| formula | functional | remark | result |
|---|---|---|---|
| ReO3-type ScF3(100)/kesterite-type Cu2ZnGeTe4(100) interface | ML-r2SCAN+rVV10 with HSE06 band edges | - | valence band offset Ev(ScF3) − Ev(Cu2ZnGeTe4) -6.24 eV |
| orthorhombic GdScO3(100)/trigonal BaMg2As2(0001) interface | ML-r2SCAN+rVV10 with HSE06 band edges | 4f levels left out | valence band offset Ev(GdScO3) − Ev(BaMg2As2) -2.94 eV |
| rhombohedral RbHoSe2(0001)/cubic Sc2O3(100) interface | ML-r2SCAN+rVV10 with HSE06 band edges | 4f levels left out | valence band offset Ev(RbHoSe2) − Ev(Sc2O3) 2.85 eV |
| orthorhombic GdScO3(100)/orthorhombic CrSBr(001) interface | ML-r2SCAN+rVV10 with HSE06 band edges | 4f levels left out | valence band offset Ev(GdScO3) − Ev(CrSBr) 0.07 eV |
| orthorhombic SnWO4(010)/rhombohedral CaMgC2O6(21-34) interface | ML-r2SCAN+rVV10 with HSE06 band edges | - | valence band offset Ev(SnWO4) − Ev(CaMgC2O6) 2.74 eV |
| orthorhombic FeP2(010)/hexagonal MoTe2(0001) interface, coincidence cell 2 | ML-r2SCAN+rVV10 with HSE06 band edges | - | valence band offset Ev(FeP2) − Ev(MoTe2) -0.75 eV |
| rhombohedral CaMgC2O6(10-14)/monoclinic Al2O3(100) interface | ML-r2SCAN+rVV10 with HSE06 band edges | - | valence band offset Ev(CaMgC2O6) − Ev(Al2O3) -0.42 eV |
| cubic LaAlO3(110)/P2Te3(0001) [R-3m] interface | ML-r2SCAN+rVV10 with HSE06 band edges | - | valence band offset Ev(LaAlO3) − Ev(P2Te3) -2.51 eV |
| hexagonal BN(0001)/cubic GaAs(111)A interface, coincidence cell 2 | ML-r2SCAN+rVV10 with HSE06 band edges | - | valence band offset Ev(BN) − Ev(GaAs) -2.51 eV |
| P21/m ZrSe3(101) on Pnma BaCu2Se2(100), fit 2 | ML-r2SCAN+rVV10 with HSE06 band edges | - | valence band offset Ev(ZrSe3) − Ev(BaCu2Se2) 0.00 eV |
| cubic Xe(100)/cubic K2Se(110) interface, coincidence cell 2 | ML-r2SCAN+rVV10 with HSE06 band edges | - | valence band offset Ev(Xe) − Ev(K2Se) -3.71 eV |
| orthorhombic Al2TiO5(010)/orthorhombic ZnSb(100) interface | ML-r2SCAN+rVV10 with HSE06 band edges | - | valence band offset Ev(Al2TiO5) − Ev(ZnSb) -3.89 eV |
| cubic CdF2(111)/cubic GaAs(110) interface | ML-r2SCAN+rVV10 with HSE06 band edges | - | valence band offset Ev(CdF2) − Ev(GaAs) -4.69 eV |
| Cmc21 BaZnF4(010) on Cmc21 BaZnF4(010), fit 2 | ML-r2SCAN+rVV10 with HSE06 band edges | - | valence band offset Ev(film) − Ev(substrate) 0.04 eV |
| rhombohedral RbTbS2(0001)/tetragonal SnO2(101) interface | ML-r2SCAN+rVV10 with HSE06 band edges | 4f levels left out | valence band offset Ev(RbTbS2) − Ev(SnO2) 2.85 eV |
| tetragonal Ba2CaWO6(101)/hexagonal MoTe2(0001) interface | ML-r2SCAN+rVV10 with HSE06 band edges | - | valence band offset Ev(Ba2CaWO6) − Ev(MoTe2) -0.08 eV |
| cubic BaO(100)/cubic RuSi(110) interface | ML-r2SCAN+rVV10 with HSE06 band edges | - | valence band offset Ev(BaO) − Ev(RuSi) -2.00 eV |
| Fm-3m PbF2(111) on Fd-3m ZnFe2O4(100) | ML-r2SCAN+rVV10 with HSE06 band edges | - | valence band offset Ev(PbF2) − Ev(ZnFe2O4) -0.89 eV |
| rhombohedral Ge4As2Te7(0001)/cubic SrO(100) interface | ML-r2SCAN+rVV10 with HSE06 band edges | - | valence band offset Ev(Ge4As2Te7) − Ev(SrO) 0.94 eV |
| trigonal Te(10-10)/HfO2(001) [Pbca] interface, coincidence cell 2 | ML-r2SCAN+rVV10 with HSE06 band edges | - | valence band offset Ev(Te) − Ev(HfO2) 3.84 eV |
| cubic ScNiSb(100)/cuprite Cu2O(110) interface, coincidence cell 3 | ML-r2SCAN+rVV10 with HSE06 band edges | - | valence band offset Ev(ScNiSb) − Ev(Cu2O) 1.40 eV |
| cubic C(110)/rhombohedral B6As(10-11) interface | ML-r2SCAN+rVV10 with HSE06 band edges | - | valence band offset Ev(C) − Ev(B6As) 0.80 eV |
| R-3m RbSmSe2(10-14) on Pnnm RuSb2(010) | ML-r2SCAN+rVV10 with HSE06 band edges | 4f levels left out | valence band offset Ev(RbSmSe2) − Ev(RuSb2) -0.56 eV |
| R-3m MgAl2Se4(0001) on Fd-3m ZnGa2O4(110) | ML-r2SCAN+rVV10 with HSE06 band edges | - | valence band offset Ev(MgAl2Se4) − Ev(ZnGa2O4) 2.95 eV |
| orthorhombic SrBi2Ta2O9(100)/orthorhombic FeP2(010) interface | ML-r2SCAN+rVV10 with HSE06 band edges | - | valence band offset Ev(SrBi2Ta2O9) − Ev(FeP2) -1.77 eV |
| rhombohedral NaHF2(01-12)/α-BaCu2Se2(100) interface, coincidence cell 2 | ML-r2SCAN+rVV10 with HSE06 band edges | - | valence band offset Ev(NaHF2) − Ev(BaCu2Se2) -6.19 eV |
| monoclinic SrBiO3(010)/cubic SnTe(110) interface | ML-r2SCAN+rVV10 with HSE06 band edges | - | valence band offset Ev(SrBiO3) − Ev(SnTe) -1.30 eV |
| orthorhombic CaTiO3(001)/orthorhombic Ba2ZnAs2(010) interface | ML-r2SCAN+rVV10 with HSE06 band edges | - | valence band offset Ev(CaTiO3) − Ev(Ba2ZnAs2) -3.57 eV |
| rhombohedral ScAlCO(01-12)/trigonal AgScSe2(10-12) interface | ML-r2SCAN+rVV10 with HSE06 band edges | - | valence band offset Ev(ScAlCO) − Ev(AgScSe2) 0.57 eV |
| cubic SrTiO3(110)/GaSe(0001) [P63/mmc] interface | ML-r2SCAN+rVV10 with HSE06 band edges | - | valence band offset Ev(SrTiO3) − Ev(GaSe) -1.65 eV |
| trigonal Te(10-10)/rhombohedral Ba3Nb2O8(0001) interface | ML-r2SCAN+rVV10 with HSE06 band edges | - | valence band offset Ev(Te) − Ev(Ba3Nb2O8) 1.72 eV |
| orthorhombic K2PtS2(001)/monoclinic TaON(100) interface | ML-r2SCAN+rVV10 with HSE06 band edges | - | valence band offset Ev(K2PtS2) − Ev(TaON) 2.39 eV |